Learned estimates of DFT results for known or invented materials:

| crystal | symmetry | method | transverse elastic wave velocity vt [km s⁻¹] |
|---|---|---|---|
| tin scandium selenide SnScSe₃ | R-3, rhombohedral | ML-r2SCAN | 1.9 |